These calculated values have been blurred a little, so none is exact

[approximate HSE06] wurtzite ZnO, one F atom in place of a host O atom and Mg on the Zn sublattice side by side: binding energy with pair and constituents neutral = -0.4 eV
[approximate HSE06] wurtzite GaN, nearest-neighbor pair of manganese in place of one gallium atom and carbon on the gallium site: association energy for C_Ga(+1) + Mn_Ga(+2) → C_Ga–Mn_Ga(+3) = 0.04 eV
[approximate HSE06] silicon, complex of the Li interstitial and the Pt_Si substitutional defect at nearest-neighbour separation: ε(0/-1) − E_V = 1.3 eV
[approximate HSE06] 4H-SiC, one Ga atom in place of a host Si atom as a nearest neighbour of the Ga_Si substitutional defect: binding energy (positive if they attract) (between neutral defects) = -0.41 eV